Task: estimate the ML-r2SCAN+rVV10 result for VIn₃Al₈P₁₂ in P1.
Answer: lead of parallel spins over the best other order -2 meV per magnetic atom

Task: estimate the ML-r2SCAN result for Ni₃Mo₇O₂₀ in Cm.
Answer: lead of parallel spins over the best other order -26 meV per magnetic atom

Q: What does ML-r2SCAN give for CoGaGe2 in Cmcm?
A: The lead of parallel spins over the best other order is -3 meV per magnetic atom.

Task: estimate the ML-r2SCAN+rVV10 result for Zr₃Ru₄O₁₅ in Cmcm.
Answer: lead of parallel spins over the best other order -97 meV per magnetic atom